# A fitted model's guesses for materials that may not exist

ML-r²SCAN+rVV10 run on CuZn (110)/YSi (111) stack (remark: this method failed a lab check) finished: interface separation energy = 2.24 J m⁻²
ML-r²SCAN+rVV10 run on TiN (001)/Ta2Si (112) stack (remark: this method failed a lab check) finished: interface separation energy = 2.49 J m⁻²
ML-r²SCAN+rVV10 run on Nb (110)/Pb-terminated PbTiO3 (100) stack (remark: this method failed a lab check) finished: interface separation energy = 1.35 J m⁻²
ML-r²SCAN+rVV10 run on Ni (111)/MoSi-terminated Mo3Si (001) stack (remark: this method failed a lab check) finished: interface separation energy = 4.28 J m⁻²
ML-r²SCAN+rVV10 run on Ni(001) on TiN(001) (rock salt structure) (remark: this method failed a lab check) finished: interface separation energy = 2.90 J m⁻²
ML-r²SCAN+rVV10 run on Cr (110)/BeO (11−20) stack (remark: this method failed a lab check) finished: interface separation energy = 1.11 J m⁻²
ML-r²SCAN+rVV10 run on Al (001)/Sc2Si2O7 (110) stack (remark: this method failed a lab check) finished: interface separation energy = 0.67 J m⁻²
ML-r²SCAN+rVV10 run on W (110)/B-terminated AlB2 (10−14) stack (remark: this method failed a lab check) finished: interface separation energy = 4.27 J m⁻²